At the ML-DFT-r2SCAN level, Cu2Hg3SiS6 in P212121 shows a m_e* of 0.164 m_e.

According to ML-DFT-r2SCAN, SrAlGeN3 in P21 has a m_e* of 0.35 m_e.

At the ML-DFT-r2SCAN level, KMgFeH6 in P312 shows a m_e* of 5.7 m_e.

According to ML-r²SCAN+U, BeNiO2 in P3m1 has a m_e* of 3.7 m_e.

At the ML-r²SCAN+rVV10 level, CuGe3OH4I in P-1 shows a m_e* of 0.55 m_e.

At the ML-r²SCAN+U+rVV10 level, CaV2Br6 in C2/m shows a m_e* of 3.1 m_e.

At the ML-r²SCAN+U level, Cs4Tl2FeRhO8 in I4mm shows a m_e* of 0.78 m_e.

At the ML-r²SCAN+rVV10 level, Cs5PuTe3Se9 in Immm shows a m_e* of 5.5 m_e.

According to ML-DFT-r2SCAN, Sm3MgAlS7 in P63 has a m_e* of 1.16 m_e.

According to ML-r²SCAN+U, TlScCr2O8 in P63/m has a m_e* of 2.42 m_e.

At the ML-DFT-r2SCAN level, Gd2SnO5 in P-1 shows a m_e* of 0.52 m_e.

According to ML-r²SCAN+U, BaAgNiF6 in P21/c has a m_e* of 6.8 m_e.

At the ML-r²SCAN+U level, ZrNpMn2NbO9 in P-4m2 shows a m_e* of 7.4 m_e.

At the ML-DFT-r2SCAN level, potassium dithorium phosphate (KTh2(PO4)3) in C2/c shows a m_e* of 33 m_e.

At the ML-DFT-r2SCAN level, CuGaAlO4 in P4122 shows a m_e* of 10.8 m_e.

According to ML-r²SCAN+U, PdTi16V7O40 in P-1 has a m_e* of 11.7 m_e.